Estimated by a model fitted to DFT

Crystal & Method & Remark & W_sep [J/m²] \\
\hline
film of orthorhombic CoAsS (010) on tetragonal BiOCl (001) & ML-r2SCAN+rVV10 & - & 0.64 \\
Pm-3m TbMg(100) on P4/nmm SrHCl(001) & ML-r2SCAN+rVV10 & this method failed a lab check: work of separation & 0.51 \\
film of rhombohedral Al6Ge5 (10-11) on orthorhombic SrY2O4 (100) & ML-r2SCAN+rVV10 & - & 1.43 \\
film of hexagonal Ti3Al (20-21) on cubic Au (111) & ML-r2SCAN+rVV10 & - & 3.84 \\
Cmcm SrSn(001) on Pm-3m HoHg(100) & ML-r2SCAN+rVV10 & - & 1.64 \\
film of cubic Al (111) on orthorhombic Ba2ZnBi2 (010) & ML-r2SCAN+rVV10 & this method failed a lab check: work of separation & 0.84 \\
film of cubic V (110) on hexagonal CuS (0001) & ML-r2SCAN+rVV10 & - & 4.98 \\
film of cubic Ag (100) on hexagonal WN (10-12) & ML-r2SCAN+rVV10 & - & 3.06 \\
film of hexagonal WC (10-11) on orthorhombic TiSi (110) & ML-r2SCAN+rVV10 & - & 4.04 \\
film of cubic MgAu (110) on cubic LaRh2 (110) & ML-r2SCAN+rVV10 & - & 2.52 \\
film of cubic NdZn (100) on rhombohedral Sb2Te2Se (0001) & ML-r2SCAN+rVV10 & this method failed a lab check: work of separation & 1.95 \\
F-43m CdSe(110) on Pnma LaInO3(001) & ML-r2SCAN+rVV10 & - & 1.19 \\
film of orthorhombic RuB2 (110) on orthorhombic HfGe2 (010) & ML-r2SCAN+rVV10 & - & 3.21 \\
P63/mmc Ho(0001) on Pm-3m TbZn(100) & ML-r2SCAN+rVV10 & - & 2.56 \\
film of orthorhombic FeAl6 (001) on orthorhombic Ni2Si (001) & ML-r2SCAN+rVV10 & - & 3.42 \\
Zr (0001) on MoO2 (−101) & ML-r2SCAN+rVV10 & this method has passed no lab check, and failed one on pairs that react & 3.96 \\